crystal	space group	system	functional	result
Ba2CuIO6	I4/mmm	-	ML-r2SCAN meta-GGA	density 6.59 g/cm³
SmTiO3Br	C2/m	T/K = 300	ML-r2SCAN meta-GGA	heat capacity weighted anharmonic linewidth percent of frequency 3.35
HfTiCN	R3m	-	ML-r2SCAN meta-GGA	cohesive energy with spin-orbit coupling 7.24 eV/atom
Na3AgS10	Cmcm	T/K = 300	ML-r2SCAN+rVV10	lattice thermal conductivity in 100 nm grains 0.56 W/(m K)
DyAcZn	P-62m	-	ML-r2SCAN meta-GGA	longitudinal sound speed 2.92 km/s
Mg8Zn7GeSi16Sb32	I-4	-	ML-r2SCANh	estimated band gap with spin-orbit coupling 0.69 eV
Cu2MgO4	Pca21	-	ML-r2SCAN shifted to the HSE06 gap	estimated onset above band gap 0.185 eV
CoMnP4O12	C2/c	-	ML-r2SCAN+U	estimated least direct gap slope with log volume 1.41 eV
BaAl2PdSi	I4mm	-	ML-r2SCAN meta-GGA	elastic constant (C13) 54 GPa
HfZr2ScAu4	Pmmm	-	ML-r2SCAN meta-GGA	states at the Fermi level 0.78 per eV per atom
Hf5Sb	Cmmm	-	ML-r2SCAN meta-GGA	states at Fermi level with spin-orbit coupling 0.87 per eV per atom
NaScSeTe	Cm	-	ML-r2SCAN meta-GGA	vibrational free energy (200 K) -1.8 meV/atom
NaMnPaS4	Imma	-	ML-r2SCAN meta-GGA	distance to the next conduction band of its spin 0.00 eV
VCoB3	Cmcm	-	ML-r2SCAN meta-GGA	vibrational free energy (100 K) 93.0 meV/atom
Pu2Ga2Cu6Au	Fmmm	-	ML-r2SCAN meta-GGA	interband ε2 (1 eV) 47.7
Y6CuNi5	Cmmm	-	ML-r2SCAN meta-GGA	interband ε2 (1.25 eV) 10.5
CePd2In	Fm-3m	-	ML-r2SCAN meta-GGA	reflectance (650 nm) 56.2 %
CaTiPt	P4/nmm	-	ML-r2SCAN meta-GGA	mean sound speed 2.28 km/s
Ca2CuMn2P3	P63/mmc	neutral Mn vacancy, Mn-rich	ML-r2SCAN meta-GGA	unrelaxed formation energy 1.73 eV
YZn4Si2	P42/mnm	-	ML-r2SCAN meta-GGA	interband ε2 (1.25 eV) 34.4
ScTi2Co2Sb3	Pmn21	T/K = 300	ML-r2SCAN+rVV10	median free path (heat carriers) 61 nm
MgAu2Sb	I4/mmm	-	ML-r2SCAN meta-GGA	interband ε2 (1.5 eV) 33.0
SCa2Si17	Fd-3m	-	ML-r2SCAN meta-GGA	lowest plasmon 16.1 eV
Y3Mg3Pd2Al	P-62m	-	ML-r2SCAN meta-GGA	states at Fermi level 0.72 per eV per atom